Approximate values from a learned model for real and hypothetical materials (not simulated directly):

Mg2AlCr3O8(01-12) [R-3m]; an ML model of the study of adsorption in HSE06 (starting from r2SCAN's structures); HSE06 adsorption energy of C: 4.47 eV
BaSe2O5 [C2/c], (010) surface; ML-RPBE; *CO adsorption energy ΔE from RPBE: -0.13 eV
Mg2Ga2O5(131) [C2/m]; ML-r²SCAN; DFT-r2SCAN adsorption energy of atomic hydrogen: 0.90 eV
RaCr4Pd3Se12 [R3m], (11-20) surface; an ML model of the study of adsorption in HSE06+D4 (starting from r2SCAN's structures); CO adsorption energy (HSE06+D4): -1.17 eV